## (O2)PbF5 (-211) [P-1, No. 2]
ML-r²SCAN+rVV10 results
surface energy γ: 0.23 J/m²